These calculated values have been blurred a little, so none is exact

wurtzite AlN, C on N's site next to Ti on Al's site by approximate HSE06 → defect-pair binding energy for C_N(-1) + Ti_Al(+1) → C_N–Ti_Al(0) 1.21 eV
monoclinic HfO2 (P21/c), Al_Hf substitution next to a Mg atom occupying a Hf site by approximate HSE06 (remark: the host may rearrange around Al_Hf–Mg_Hf(0)) → complex binding energy for total charge 0 1.21 eV
α-quartz SiO2 (P3221), Sn in place of one Si atom next to Sn replacing a Si atom by approximate HSE06 → binding energy (Fermi level at mid-gap) -0.24 eV
diamond, N_C-Si_C complex by approximate HSE06 → binding energy associated with N_C(+1) + Si_C(0) → N_C–Si_C(+1) 1.38 eV